ML estimates (not first-principles results).

lanthanum indium gallium sulfide (LaIn2GaS6) [P21/c] | ML-r2SCAN+rVV10 | effective mass (holes) 1.90 mₑ
strontium lanthanum aluminum sulfide (SrLaAlS4) [P21/m] | ML-DFT (r2SCAN) | effective mass (holes) 0.74 mₑ
potassium lithium aluminum telluride (KLiAl2Te4) [Cc] | ML-r2SCAN+rVV10 | effective mass (holes) 0.89 mₑ
K4HCl3 [P-1] | ML-r2SCAN+rVV10 | effective mass (holes) 13.5 mₑ
C15H18O4S [P-1] | ML-r2SCAN+rVV10 | effective mass (holes) 11.1 mₑ
K2Mg2Ge2O7 [P2/m] | ML-DFT (r2SCAN) | effective mass (holes) 4.5 mₑ
Ag2In2Te3S [C2] | ML-r2SCAN+rVV10 | effective mass (holes) 0.49 mₑ
K2Th(AsO4)2 [P21/c] | ML-r2SCAN+rVV10, averaged at 300 K | ⟨mh*⟩ 17.3 mₑ
Tb2Al3Bi3Se6S6 [R3] | an ML model of a calculation of effective masses (r2SCAN on HSE06's structure, without spin-orbit coupling) | ⟨mh*⟩ 1.97 mₑ
aluminum vanadium oxide (AlVO3) [Pnma] | ML-r2SCAN+U | effective mass (holes) 5.4 mₑ
W4H14Ga2N2Se5 [C2/c] | ML-r2SCAN+rVV10 | effective mass (holes) 2.59 mₑ
CsRbCu2Te2S2O16 [Cmcm] | ML-DFT (r2SCAN) | effective mass (holes) 8.5 mₑ
Cd3Si2As2Te4 [I-42d] | ML-r2SCAN+rVV10 | effective mass (holes) 0.51 mₑ
Na2La2Ti2SiO10 [I4/mmm] | ML-DFT (r2SCAN) | effective mass (holes) 3.3 mₑ
Fr2HgF4 [I4/mmm] | ML-DFT (r2SCAN) | effective mass (holes) 1.40 mₑ
KMo3O6(SbO4)2 [C2] | ML-r2SCAN+U | effective mass (holes) 6.9 mₑ
Na2H2P2O7 [Fddd] | ML-DFT (r2SCAN) | effective mass (holes) 14.3 mₑ
AcCuNiSe2O11 [C2] | ML-r2SCAN+U | effective mass (holes) 7.2 mₑ
lithium silver bismuth arsenide (Li4Ag2BiAs) [Amm2] | ML-r2SCAN+rVV10 | effective mass (holes) 0.242 mₑ
potassium gallium sulfide (K3GaS3) [P21/c] | ML-r2SCAN+rVV10 | effective mass (holes) 7.6 mₑ
molybdenum difluoride dioxide (MoO2F2) [R3c] | ML-DFT (r2SCAN) | effective mass (holes) 5.1 mₑ
C2H6S2 [P21/c] | ML-r2SCAN+rVV10 | effective mass (holes) 4.4 mₑ
sodium rhodium selenide (Na3Rh3Se10) [C2221] | ML-DFT (r2SCAN) | effective mass (holes) 1.89 mₑ
InLiB2N2H10 [P-1] | ML-DFT (r2SCAN) | effective mass (holes) 2.11 mₑ